tantalum(110)/calcium stannate (001) interface
functional: ML-r2SCAN+rVV10 with HSE06 band edges
electron injection barrier: 0.2 eV

Ag host with Ga solute at T = 500 K
functional: ML-r2SCAN meta-GGA
free energy of grain boundary segregation: -0.2 eV

Hf4GeN2 [Cmcm]
functional: ML-r2SCAN meta-GGA
Drude plasma frequency: 3.2 eV

monoclinic LaSe₂ [P2₁/c], (001) facet
functional: ML-r2SCAN meta-GGA
E_surf: 0.6 J/m²

monoclinic SrEu(SO₄)₂ [P2₁/m]
functional: ML-r2SCAN meta-GGA
predicted band gap: 1.2 eV

amorphous YAlON (22.1 at.% Y, 21.2 at.% Al, 40.3 at.% O and 16.4 at.% N)
functional: ML-HSE06 hybrid DFT
remark: a learned potential made the glass
predicted band gap (tail states included): 3.8 eV

antimony(0001)/ML bismuth oxychloride
functional: ML-r2SCAN+rVV10 with HSE06 band edges
remark: this method failed a lab check
electron injection barrier: 0.0 eV

cubic Sr₄InNb₃O₁₂ [Im-3m]
functional: ML-HSE06 hybrid DFT
predicted band gap: 0.0 eV